1. monoclinic CaAg4W3O12 in P2/c, monoclinic: ML-r2SCAN meta-GGA effective mass of holes 3.5 m₀
2. monoclinic Na4CeO4 in C2/m, monoclinic: ML-r2SCAN meta-GGA effective mass of holes 5.7 m₀
3. triclinic CdTlVCl6 in P1, triclinic: ML-r2SCAN+U+rVV10 effective mass of holes 4.7 m₀
4. rhombohedral K2SrBe2F8 in R-3m, rhombohedral: ML-r2SCAN meta-GGA effective mass of holes 11.9 m₀
5. hexagonal YGa4Sb3S12 in P6_3mc, hexagonal: ML-r2SCAN+rVV10 effective mass of holes 1.95 m₀
6. CsRbGeOS2 in C2/m: ML-r2SCAN+rVV10 effective mass of holes 4.0 m₀
7. triclinic Y2Zn3Fe4Mo7O30 in P1, triclinic: ML-r2SCAN+U effective mass of holes 22.9 m₀
8. monoclinic CsCaHgCl5 in Pc, monoclinic: ML-r2SCAN+rVV10 effective mass of holes 5.2 m₀
9. triclinic Y2Mn2ZnFe2S4O17 in P1, triclinic: ML-r2SCAN+U effective mass of holes 24.4 m₀
10. monoclinic NaGaSe2 in Pc, monoclinic: ML-r2SCAN+rVV10 effective mass of holes 0.97 m₀
11. C18H14BrNO3 in P-3m1: ML-r2SCAN+rVV10 effective mass of holes 7.8 m₀
12. tetragonal Ag2CaGeS4 in I-42m, tetragonal: ML-r2SCAN, averaged at 300 K, over all directions average effective mass of holes 0.85 m₀
13. NaRhSi2O6 in P-1: ML-r2SCAN meta-GGA effective mass of holes 4.9 m₀
14. monoclinic ScAs3O9 in Cc, monoclinic: ML-r2SCAN meta-GGA effective mass of holes 6.8 m₀
15. monoclinic KCrGeSe3 in P2_1/m, monoclinic: ML-r2SCAN+rVV10 effective mass of holes 0.94 m₀
16. monoclinic Fr2LaPuS4 in P2/m, monoclinic: ML-r2SCAN+rVV10 effective mass of holes 2.46 m₀
17. CaYNiF7 in Pmn21: ML-r2SCAN+U effective mass of holes 27.2 m₀
18. orthorhombic Cs2Li2HfSe4 in C222, orthorhombic: ML-r2SCAN+rVV10 effective mass of holes 1.31 m₀
19. Na4MgY2Te6 in C2: ML-r2SCAN+rVV10 effective mass of holes 0.68 m₀
20. S15H9BrP in P21: ML-r2SCAN+rVV10 effective mass of holes 7.8 m₀
21. orthorhombic CuPdBrCl3 in Pbam, orthorhombic: ML-r2SCAN+rVV10 effective mass of holes 3.5 m₀
22. MgCrF5 in P212121: ML-r2SCAN+U effective mass of holes 25.4 m₀
23. hexagonal CuScS2 in P6_3/mmc, hexagonal: ML-r2SCAN meta-GGA effective mass of holes 0.81 m₀
24. monoclinic PtSiSb in P2_1/c, monoclinic: ML-r2SCAN meta-GGA effective mass of holes 0.224 m₀